{"formula": "Y6SnAs2S3", "sg": "C2/m, no. 12", "xc": "ML-HSE", "predicted bandgap energy [eV]": 0.00}
{"formula": "Tl2Mn2FeSe4", "sg": "C2/m, no. 12", "xc": "ML-HSE", "predicted bandgap energy [eV]": 1.55}
{"formula": "Ba2Ti3Ru4O18", "sg": "P2_1/c, no. 14", "xc": "ML-HSE", "predicted bandgap energy [eV]": 1.85}
{"formula": "Ag2Ge2RuS5", "sg": "P2_1/c, no. 14", "xc": "ML-HSE", "predicted bandgap energy [eV]": 1.54}
{"formula": "ordered Ba0.5Sr0.5Ga2Br6", "sg": "R3, no. 146", "xc": "ML-HSE", "predicted bandgap energy [eV]": 4.25}
{"formula": "LiPaUO6", "sg": "Pmc2_1, no. 26", "xc": "ML-GW (G0W0 from r²SCAN)", "predicted bandgap energy [eV]": 3.90}
{"formula": "Ra2NiHgSe3S", "sg": "P2_1, no. 4", "xc": "ML-HSE", "predicted bandgap energy [eV]": 1.83}
{"formula": "BiInS3", "sg": "Pmc21", "xc": "ML-DD-r²SCANH", "predicted bandgap energy [eV]": 2.23}
{"formula": "Ba4SrSc2Ta2O13", "sg": "C222", "xc": "an ML model of an optimally tuned hybrid", "predicted bandgap energy [eV]": 5.16}
{"formula": "ordered CdSnAs1.5P0.5", "sg": "C2, no. 5", "xc": "ML-GW (G0W0 from HSE06)", "predicted bandgap energy [eV]": 0.59}
{"formula": "LaMnTiO5", "sg": "C2/c", "xc": "ML-HSE", "predicted bandgap energy [eV]": 3.11}
{"formula": "Mn4Bi2Pt2S15", "sg": "Cc, no. 9", "xc": "ML-G0W0 with spin-orbit coupling", "predicted bandgap energy [eV]": 0.89}